Estimated by a model fitted to DFT

zinc-blende GaAs (F-43m), zirconium on the gallium site beside chlorine replacing an arsenic atom / ML-HSE06 / binding energy (positive if they attract) (Cl_As(0) + Zr_Ga(+1) → Cl_As–Zr_Ga(+1)) 0.53 eV
4H-SiC, N_Si-Ti_Si complex / ML-estimated HSE06 / binding energy (Fermi level at the valence band's top) 0.32 eV
m-HfO2, In replacing a Hf atom paired with a N interstitial / ML-HSE06 / binding energy (positive if they attract) (In_Hf(-1) + N_i(-3) → In_Hf–N_i(-4)) -0.42 eV
zinc-blende GaP, vacancy-mediated C_P (V_P partner) [0] / surrogate HSE06 / long-range migration barrier 2.68 eV
monoclinic Ga2O3, Mn on Ga's site next to interstitial F / surrogate HSE06 / binding energy in the neutral charge state 1.17 eV
θ-Al2O3, N_i [+3] / ML-predicted HSE06 / diffusion barrier 1.29 eV
silicon, complex of Al in place of one Si atom and Bi in place of one Si atom / surrogate HSE06 / binding energy at E_F = the valence band's top 0.67 eV
zinc-blende BAs, Zr on B moving with a neighbouring V_B [+1] / ML-estimated HSE06 / kinetic barrier to long-range diffusion 4.01 eV
zinc-blende GaSb (F-43m), Mg on Ga's site next to interstitial Cr / ML-estimated HSE06 / binding energy (positive if they attract) (Mg_Ga(-1) + Cr_i(+2) → Mg_Ga–Cr_i(+1)) 0.68 eV
wurtzite GaN, F_N substitution next to Ti on the Ga site / ML-predicted HSE06 / fixed-charge binding energy (q = +3) -1.1 eV
wurtzite AlN, Te_N bound to a nearest-neighbour N vacancy in the +2 charge state / ML-estimated HSE06 / long-range migration barrier 4.88 eV
tetragonal SrTiO3, substitutional Mo on the Ti site with the Al-on-Ti substitution as its nearest neighbour / ML-predicted HSE06 / binding energy (positive if they attract) (Al_Ti(-1) + Mo_Ti(+1) → Al_Ti–Mo_Ti(0)) 0 eV